# Neural-network predictions for real and hypothetical materials

- C14H6F8Pd [C2/c]: ML-r2SCAN+rVV10 energy spacing of the two uppermost valence bands 0.011 eV
- C16H28O2Cs2Si4 [No. 2]: ML-r2SCAN+rVV10 energy spacing of the two uppermost valence bands 0.084 eV
- C9H12CuN4O6 [P-1]: ML-r2SCAN+rVV10 energy spacing of the two uppermost valence bands 0.140 eV
- K2SbCl3F2 [No. 2]: ML-r2SCAN+rVV10 energy spacing of the two uppermost valence bands 0.503 eV
- Rb3NaLi2H6 [P-3m1]: ML-r2SCAN energy spacing of the two uppermost valence bands 0.169 eV
- Hg3Cd3I8Br4 [No. 169]: ML-r2SCAN+rVV10 energy spacing of the two uppermost valence bands 0.001 eV
- InPbTlBr6 [No. 163]: ML-r2SCAN+rVV10 energy spacing of the two uppermost valence bands 0.161 eV
- TlAlB2O6 [No. 148]: ML-r2SCAN energy spacing of the two uppermost valence bands 0.039 eV
- Li5Tl(CZn3)Se3 [P-1]: ML-r2SCAN energy spacing of the two uppermost valence bands 0.302 eV
- SnBeN2 [No. 8]: ML-r2SCAN energy spacing of the two uppermost valence bands 0.115 eV
- C6Cl7BrO4 [P21]: ML-r2SCAN+rVV10 energy spacing of the two uppermost valence bands 0.002 eV
- TlSbF6 [R-3m]: ML-r2SCAN energy spacing of the two uppermost valence bands 1.288 eV
- BiRb2Cl3F2 [No. 2]: ML-r2SCAN+rVV10 energy spacing of the two uppermost valence bands 0.385 eV
- C20H10O18Lu2 [No. 2]: ML-r2SCAN+rVV10 energy spacing of the two uppermost valence bands 0.068 eV
- Ca3In2P4 [Pm]: ML-r2SCAN+rVV10 energy spacing of the two uppermost valence bands 0.379 eV
- Ca2Fr3I2Br5 [No. 139]: ML-r2SCAN+rVV10 energy spacing of the two uppermost valence bands 0.000 eV
- Ce2N2Te [No. 139]: ML-r2SCAN energy spacing of the two uppermost valence bands 0.025 eV
- Na2SiP2 [No. 72]: ML-r2SCAN energy spacing of the two uppermost valence bands 0.667 eV
- TlAlSnO3 [P21/m]: ML-r2SCAN+rVV10 energy spacing of the two uppermost valence bands 1.042 eV
- Ti4LuLa3O14 [No. 166]: ML-r2SCAN energy spacing of the two uppermost valence bands 0.001 eV
- RbScCl2F2 [P4/mmm]: ML-r2SCAN energy spacing of the two uppermost valence bands 0.027 eV
- N30H36B2O4 [No. 2]: ML-r2SCAN+rVV10 energy spacing of the two uppermost valence bands 0.037 eV
- Sr6Sc2Sn2As3P [P21]: ML-r2SCAN energy spacing of the two uppermost valence bands 0.002 eV
- SrGeBr4 [C2/m]: ML-r2SCAN+rVV10 energy spacing of the two uppermost valence bands 0.788 eV
- Se18H16O3 [No. 2]: ML-r2SCAN+rVV10 energy spacing of the two uppermost valence bands 0.022 eV
- CaSrCs2Cl6 [No. 225]: ML-r2SCAN+rVV10 energy spacing of the two uppermost valence bands 0.000 eV
- hexagonal tungsten bronze-type aluminium fluoride: ML-r2SCAN energy spacing of the two uppermost valence bands 0.006 eV
- Zr4H4I6O2 [No. 14]: ML-r2SCAN+rVV10 energy spacing of the two uppermost valence bands 0.021 eV
- Sr9K8Cs4H30 [No. 64]: ML-r2SCAN energy spacing of the two uppermost valence bands 0.002 eV
- Li3AsF6 [No. 2]: ML-r2SCAN+rVV10 energy spacing of the two uppermost valence bands 0.628 eV
- AgCeK4Br6Cl9 [No. 2]: ML-r2SCAN+rVV10 energy spacing of the two uppermost valence bands 0.206 eV
- C8La5BrN2Te6 [No. 2]: ML-r2SCAN+rVV10 energy spacing of the two uppermost valence bands 0.027 eV